Surrogate-model predictions

surrogate r2SCAN+rVV10 predicts that R-3m MoB2(10-14) on P63/mmc Zr(10-11) has a work of separation per unit area of 4.45 J/m2.
surrogate r2SCAN+rVV10 predicts that Cmcm TaB(010) on C2/m MgV2O6(001) (remark: this method failed a lab check: work of separation) has a work of separation per unit area of 3.12 J/m2.
surrogate r2SCAN+rVV10 predicts that LiZn(100) deposited on IrGe4(10-11) has a work of separation per unit area of 1.81 J/m2.
surrogate r2SCAN+rVV10 gives TbTe(100) deposited on TiB(001) a work of separation per unit area of 1.95 J/m2.